Estimates, from a fitted model

For each compound: ML-estimated bulk modulus K [GPa]; ML-estimated enthalpy of formation from the elements [eV per atom]
CdNiO2 is 152 -1.27
Ir3C is 353 -0.01
In0.3773Ga0.1617Nb3Te4 is 73 -0.53
Yb2W3O12 is 90 -2.80
Sb2TeBr is 32.8 -0.27
Be4Pb2O7(OK)2 is 77 -2.10
Mg3Al2Si3Nb12 (Ia-3d, no. 230) is 152 -0.38
ErInCu4 is 111 -0.31